These calculated values have been blurred a little, so none is exact.

Checked the approximate r2SCAN association energy for C_As[−1] + C_As[−1] → (C_As-C_As)[−2] (positive = bound) for a pair made of a C-on-As substitution and a C-on-As substitution in zinc-blende GaAs and got -0.30 eV.
Note on a pair made of F at an interstitial site and an Al-on-Ga substitution in InGaZnO4 (P2/m, compositionally ordered alloy) (remark: Al_Ga–F_i can rearrange into a lower defect; F_i can rearrange into a lower defect): association energy for EF at the VBM (positive = bound) with approximate HSE06 is about 0.40 eV.
Turning to a pair made of a Ta-on-Hf substitution and a La-on-Hf substitution in HfZrO4 (Pc, compositionally ordered alloy), the approximate HSE06 association energy for La_Hf[−1] + Ta_Hf[−1] → (La_Hf-Ta_Hf)[−2] (positive = bound) amounts to -0.10 eV.
The approximate r2SCAN number for the association energy for Al_Y[0] + Si_Y[−1] → (Al_Y-Si_Y)[−1] (positive = bound) of a pair made of a Si-on-Y substitution and an Al-on-Y substitution in cubic Y2O3 is 0.00 eV.
Approximate HSE06 association energy for Ga_Al[0] + Zr_Al[+1] → (Ga_Al-Zr_Al)[+1] (positive = bound) for a pair made of a Zr-on-Al substitution and a Ga-on-Al substitution in wurtzite AlN (P63mc): 0.08 eV.
Method: approximate HSE06; property: association energy for EF at midgap (positive = bound); structure: a pair made of a B monovacancy and a Mg-on-B substitution in c-BN (remark: Mg_B–v_B can rearrange into a lower defect); value: about -0.43 eV.
The approximate PBE0 data give the association energy for V_Si[−2] + O_i[0] → (V_Si-O_i)[−2] (positive = bound) for a pair made of O at an interstitial site and a Si monovacancy in beta-Si3N4 (remark: v_Si–O_i(-2) can rearrange into a lower defect; v_Si–O_i can rearrange into a lower defect; v_Si can rearrange into a lower defect) as 1.46 eV.
In this work, the association energy for EF at midgap (positive = bound) for Si on Ga's site next to Zn on Ga's site in zinc-blende GaP (F-43m) at the approximate HSE06 level is 0.45 eV.
In the approximate HSE06 description of Be on Ga's site next to Fe on Ga's site in wurtzite GaN (P63mc), the association energy for EF at the CBM (positive = bound) is about 0.1 eV.
This section concerns a pair made of a C-on-O substitution and a Ba-on-Hf substitution in baddeleyite-type HfO2, whose association energy for EF at midgap (positive = bound) in approximate HSE06 is 3.1 eV.
Based on approximate HSE06, the association energy for EF at midgap (positive = bound) for a pair made of H at an interstitial site and an O monovacancy in ZrSiO4 (I41/amd) (remark: the atom fills the vacancy) is estimated at about 1.5 eV.
